Formula, Method, Remark, Average cation CN
amorphous Si75Y19Zn6 oxynitride with 48% N, ML-r²SCAN+rVV10, a learned potential made the glass, 4.46
amorphous Al68Y22La10 oxynitride with 11% N, ML-r²SCAN+rVV10, a learned potential made the glass, 5.00
indium phosphorus zinc oxide glass (In0.63P0.24Zn0.13O1.675), ML-r²SCAN+rVV10, a learned potential made the glass, 5.12
zirconium yttrium lanthanum strontium oxide glass (Zr0.31Y0.26La0.25Sr0.18O1.565), ML-r²SCAN+rVV10, a learned potential made the glass, 6.27
amorphous Ga50Ti50 oxide, ML-r²SCAN+rVV10, a learned potential made the glass, 5.10
"TaMgAlON glass (30.3 at.% Ta, 3.1 at.% Mg, 1.4 at.% Al, 33.9 at.% O and 31.3 at.% N)", ML-r²SCAN+rVV10, a learned potential made the glass, 5.28
amorphous Si36B34Al18P12 oxide, ML-r²SCAN+rVV10, a learned potential made the glass, 3.69
P-Nb-O glass (cation ratio P:Nb = 74:26), ML-r²SCAN+rVV10, a learned potential made the glass, 4.51
Te-doped ZrO2 glass (10 cation % Te), ML-r²SCAN+rVV10, a learned potential made the glass, 6.32
"SiZrAlON glass (25.3 at.% Si, 9.3 at.% Zr, 2.6 at.% Al, 42.1 at.% O and 20.7 at.% N)", ML-r²SCAN+rVV10, a learned potential made the glass, 4.46
amorphous Si69Mg31 oxynitride with 62% N, ML-r²SCAN+rVV10, a learned potential made the glass, 4.21
amorphous Bi64Ta36 oxide, ML-r²SCAN+rVV10, a learned potential made the glass, 5.63
tin gallium indium zinc oxide glass (Sn0.47Ga0.26In0.18Zn0.09O1.69), ML-r²SCAN+rVV10, a learned potential made the glass, 5.43
amorphous Ca46B34Si20 oxide, ML-r²SCAN+rVV10, a learned potential made the glass, 4.77
"TiSiON glass (23.5 at.% Ti, 10.6 at.% Si, 61.3 at.% O and 4.6 at.% N)", ML-r²SCAN+rVV10, a learned potential made the glass, 4.91
amorphous Y54Si27Zr19 oxide, ML-r²SCAN+rVV10, a learned potential made the glass, 5.85
"HfMgON glass (29.3 at.% Hf, 10.3 at.% Mg, 43.5 at.% O and 16.9 at.% N)", ML-r²SCAN+rVV10, a learned potential made the glass, 5.68
tantalum magnesium hafnium oxide glass (Ta0.82Mg0.1Hf0.08O2.31), ML-r²SCAN+rVV10, a learned potential made the glass, 5.67
ITZO glass (In:Sn:Zn = 73:21:6), ML-r²SCAN+rVV10, a learned potential made the glass, 5.63
amorphous Si72Zr17Al11 oxynitride with 9% N, ML-r²SCAN+rVV10, a learned potential made the glass, 4.27
magnesium tin silicon oxide glass (Mg0.55Sn0.29Si0.16O1.45), ML-r²SCAN+rVV10, a learned potential made the glass, 5.05
yttrium silicon tungsten oxide glass (Y0.61Si0.23W0.16O1.855), ML-r²SCAN+rVV10, a learned potential made the glass, 5.83
amorphous Ge54Si23Ni23 oxide, ML-r²SCAN+rVV10, a learned potential made the glass, 4.16
zirconium lanthanum oxide glass (Zr0.55La0.45O1.775), ML-r²SCAN+rVV10, a learned potential made the glass, 6.61